HfSi<sub>2</sub>O<sub>6</sub> (No. 65), (010) face / ML-r²SCAN / IP 7.89 eV
amorphous Nb<sub>2</sub>O<sub>5</sub>-WO<sub>3</sub> (40.8 mol% Nb<sub>2</sub>O<sub>5</sub>, balance WO<sub>3</sub>) / ML-r²SCAN with HSE06's shift (remark: a learned potential made the glass; this method failed a lab check) / estimated E<sub>Tauc</sub> 4.00 eV